VOF3 (P21/c)
functional: ML-HSE06
clamped-ion dielectric permittivity ε(∞): 2.51

monoclinic InNa2Se4 (C2/c)
functional: ML-HSE06
clamped-ion dielectric permittivity ε(∞): 5.88

BaGa2Te2Se2 (Cccm)
functional: ML-r²SCAN and r²SCAN+rVV10
clamped-ion dielectric permittivity ε(∞): 6.40

RaSrAl4O8 (Imm2)
functional: ML-r2SCAN
optical dielectric constant calculated with r2SCAN: 2.90

tetragonal HgSrSe2 (I-4m2)
functional: ML-HSE06
clamped-ion dielectric permittivity ε(∞): 6.92

monoclinic In2HfGeTe6 (C2)
functional: ML-r²SCAN and r²SCAN+rVV10
clamped-ion dielectric permittivity ε(∞): 15.4

orthorhombic CsInSiS4 (Pna2_1)
functional: ML-HSE06
clamped-ion dielectric permittivity ε(∞): 3.96

AlSF (P42/mmc)
functional: ML-r2SCAN
clamped-ion dielectric permittivity ε(∞): 4.02

CaAlSiSe4 (I-4)
functional: ML-HSE06
clamped-ion dielectric permittivity ε(∞): 5.29

hexagonal MoBO3 (P6_322)
functional: ML-r2SCAN
clamped-ion dielectric permittivity ε(∞): 4.61

orthorhombic ordered BeSe0.8S0.2 (Imm2)
functional: ML-HSE06
clamped-ion dielectric permittivity ε(∞): 5.44

rhombohedral tribarium silicate (R3m)
functional: ML-HSE06
clamped-ion dielectric permittivity ε(∞): 3.21